All values below are estimates from a machine-learned model of what the named method would give, not calculations or measurements. Some random noise has been added.

In the case of Cu(001) deposited over Cl at 11.3 atoms per nm² on WC-ended W2C(110) (ζ-Fe2N structure) (remark: not checked against measurements), the work of separation after relaxation from ML-predicted r2SCAN is 1.2 J/m2.
Density functional theory with ML-predicted r2SCAN puts the relaxed work of adhesion for the Re(0001)-on-Hf-ended SrHfO3(010) (orthorhombic perovskite structure) interface carrying a sheet density of 2.0e14 O atoms per cm² (remark: not checked against measurements) at 1.0 J/m².
System: N-ended ε-TaN-type TaN(11-21) covered first with 5.7e14 N atoms per square centimetre and then with W(110) (remark: this method has passed no lab check, and failed one on pairs that react); functional: ML-predicted r2SCAN+rVV10; impurity-modified work of separation: 3.0 J/m2.
ML-predicted r2SCAN+rVV10 predicts the relaxed film-substrate work of separation for a film of Ca(001) on β-gallia-type Ga2O3(100) with an amount of Al equivalent to 1/3 ML at the interface (remark: this method failed a lab check: a work of adhesion's change between two substrates) to be 1.8 J/m².
Turning to Mg(0001) on ζ-Fe2N-type Mo2C(111) with N at 4.1 atoms per nm² between them (remark: not checked against measurements), the ML-predicted r2SCAN relaxed work of adhesion amounts to 2.6 J/m2.
Next is an overlayer of Mg(0001) on Mo2C(111) (ζ-Fe2N structure) with 1.1e15 atoms/cm² of Cl at the buried interface (remark: this method has passed no lab check, and failed one on pairs that react), where ML-predicted r2SCAN+rVV10 puts the interfacial work of separation at about 0.8 J/m2.
Within ML-predicted r2SCAN+rVV10, the relaxed film-substrate work of separation for a film of CuZn(110) on CuAl2-type Ni2B(101) with N at an areal density of 10.5 nm^-2 at the interface (remark: this method has passed no lab check, and failed one on pairs that react) comes to about 1.8 J/m².
ML-predicted r2SCAN+rVV10 | Cu(111) on C40-type TaSi2(0001) with N at 0.77 monolayer coverage trapped beneath the film (remark: this method has passed no lab check, and failed one on pairs that react) | interfacial work of separation (both surfaces relaxed, impurity retained by the one that binds it more strongly) | 1.7 J/m²
In the case of the interface between Al(111) and tugarinovite-type MoO2(010) containing F at 0.38 monolayer coverage (remark: this method has passed no lab check, and failed one on pairs that react), the relaxed work of separation (cost per unit area of detaching the film, with the impurity on the more favourable face) from ML-predicted r2SCAN+rVV10 is 2.6 J/m².
Entry for the Na(110)/LaAlO3(11-20) (rhombohedral perovskite structure) junction incorporating N at 0.50 monolayer coverage (remark: not checked against measurements): ML-predicted r2SCAN relaxed film-substrate work of separation = 0.9 J/m2.
